## Ba4PtSn11O16 (Pm, No. 6), K_Ba
ML-r2SCAN with HSE06 band edges results
remark: further charges may be stable
(0/-) charge transition level above the VBM: 0.17 eV

## Hf5TiN5 (C2/m, No. 12), (010)-oriented surface
ML-RPBE results
E_ads of OH (RPBE): -1.55 eV

## Zr impurity in Ta at T = 400 K
ML-DFT-r2SCAN results
ΔG_seg at grain boundaries: -0.55 eV

## CaSnO3/AgTa0.5Nb0.5O3 heterostructure (substrate: PrScO3(001))
an ML model of a dielectric-dependent hybrid with spin–orbit coupling results
remark: this method failed a lab check
barrier height for electrons going from the first layer to the second layer: -0.61 eV

## Cd4S5 (P-3m1)
ML-r2SCAN+rVV10 results
K0: 70 GPa

## a-Y14.8Ga12.5Zr10.6O62.1
ML-r2SCAN+rVV10 results
remark: a learned potential made the glass
density ρ: 5.25 g/cm³

## Sc4ZrNa5 (P6_3/mmc, No. 194), (10-13)-oriented surface
ML-DFT-r2SCAN results
surface energy per unit area: 0.52 J m-2

## Mg3RuI8 (P-3m1), Li on Mg's site
an ML model of the study of a defect (r2SCAN+rVV10, against HSE06's band edges) results
remark: further charges may be stable
defect formation energy at mid-gap under the most favorable growth conditions: -0.45 eV

## Ca3SiBiB2P5 (P4_2/m, No. 84)
ML-DFT-HSE06 results
estimated VBM–CBM gap: 0.98 eV

## KCuS (Cmcm)
ML-r2SCAN and r2SCAN+rVV10 results
ion-clamped dielectric constant: 3.93

## TcAg5 (P-62m, No. 189), (0001)-oriented surface
an ML model of the study of adsorption in HSE06 (starting from r2SCAN's structures) results
hydrogen adsorption energy calculated with the HSE06 hybrid functional: -0.12 eV

## barium nickelate (BaNiO3) (P6_3/mmc, No. 194), N_O, in the growth regime where the defect forms most readily
ML-r2SCAN with HSE06 band edges results
remark: further charges may be stable
defect formation energy at mid-gap: 3.32 eV